Estimates, from a fitted model

# ML-estimated band gap [eV]; ML-estimated formation enthalpy [eV/atom]
CuSbPbS1.96Se1.04 | 1.07, -0.37
AgZn2AlS4 | 3.25, -0.98
Sr2P3Se5O18 (Pnma) | 5.06, -1.93
Cs2AgBi0.32Sb0.68Br6 (Fm-3m) | 2.13, -1.24
Al0.85Ga0.15As0.53Sb0.47 | 1.53, -0.41
FeIO3 | 2.09, -1.03
Cs0.8Rb0.2CeZnSe3 | 2.37, -1.67
Mn0.56Zn0.44SnN2 | 1.34, -0.21
Sn2GeTe2S2 | 0.88, -0.33
KSn0.06Pb1.94Cl5 | 4.19, -1.50
LaTl4YbS5 | 1.69, -1.25
Zn0.33Cd0.67Se | 1.96, -0.76
MnCr3Ag2S8 | 0.86, -0.72
Mg0.9Sr0.1MoN2 | 1.59, -0.99
Ga0.03As0.97 | 0.86, -0.01
Ge2O9SnW | 3.80, -1.94
K6Ta1.5Nb2.5S25 | 1.97, -0.91
Tl16Cu3HgI24 | 2.05, -0.56
CsMnBiSe3 | 0.98, -0.81
Nb2Cu2.97Ba0.03O8 | 2.47, -1.92
PbS0.47O0.53 | 1.19, -0.81
AgCr0.8In0.2Se2 | 0.56, -0.51
GaFe(AlO3)2 (R3c) | 2.89, -2.69
SbMg2O2(AsO4) (Cmcm) | 4.23, -2.17
Ba5(Mn2Te5)2 | 1.48, -1.33
Cd0.2Zn0.8V2O6 | 2.10, -2.23
Sr3N2 (Ia-3) | 1.02, -0.69
Sr(GaSe2)2 | 2.93, -1.23
Li3O | 3.96, -1.52
Sr2CaSe3 (P-3m1) | 3.80, -2.34
CuIn0.4Ga0.6Se2 | 1.32, -0.55
KAl0.6Zn2B0.4Cl2O3 | 6.15, -2.20